Approximate values from a learned model for real and hypothetical materials.

With ML-r2SCAN+rVV10, we obtain for tetragonal CsHf6S2 (space group No. 123) a states at Fermi level of 0.527 per eV per atom.

With ML-r2SCAN+rVV10 with HSE06 band edges, we obtain for strontium fluoride (110) (Fm-3m) on top of neodymium aluminate (10-14) (R-3c) (remark: 4f levels left out) a conduction offset (film less substrate) of 0.54 eV.

With ML-r2SCAN+rVV10 and r2SCAN, we obtain for In2TeS (space group P-6m2) a highest polar longitudinal frequency of 268 cm-1.

With ML-HSE06 hybrid DFT, we obtain for Te(Sb) in trigonal Li3DySb2 (space group No. 164) (remark: further charges may be stable; 4f levels left out) a transition level below conduction band (+1/0) of 0.01 eV.

Calculations on monoclinic CsCrP2O7 (space group No. 14) with ML-r2SCAN+U shifted to the HSE06 gap yield a refractive index at 589 nm of 1.70.

Calculations on tetragonal MgIrAs (space group No. 111) with ML-r2SCAN meta-GGA yield a resistivity times mean free path along best axis of 17.8 ×10⁻¹⁶ Ω m².

With ML-r2SCAN meta-GGA, we obtain for tetragonal LaMgCu6 (space group No. 123) a lowest plasmon of 11.9 eV.

With ML-r2SCAN meta-GGA, we obtain for orthorhombic SrCaHf2O6 (space group No. 26) (absolute temperature 300 K) a lattice thermal conductivity in 100 nm grains of 2.71 W/(m K).

Calculations on trigonal Hf3NiAl3Ge2 (space group No. 162) with ML-r2SCAN meta-GGA yield an absorption of a small sphere in water (700 to 1350 nm) of 4.59 μm²/μm³.

With ML-r2SCAN meta-GGA, we obtain for cubic TiCr2Co13Ge (space group No. 226) an absorption of a small sphere in water (700 to 1350 nm) of 3.11 μm²/μm³.

Calculations on monoclinic Ba3ZnCu2SnGe2S12 (space group No. 15) with ML-r2SCAN meta-GGA yield an elastic constant (C44) of 19.3 GPa.

Calculations on orthorhombic ZnCuO2 (space group No. 63) with ML-HSE06, on the structure from r2SCAN+U, of the electrons alone, at long wavelengths yield a refractive index of 2.14.